Approximate values from a learned model for materials that may not exist:

We ran ML-HSE06 on an interstitial hydrogen atom in ScNa3B10O18 (F-43c) (remark: further charges may be stable) and found that its transition level above valence band (+1/0) is 4.44 eV.
When the Zn4Cu2Rh(111) surface (Cmmm) is calculated with ML-r2SCAN, the surface energy is 1.39 J/m2.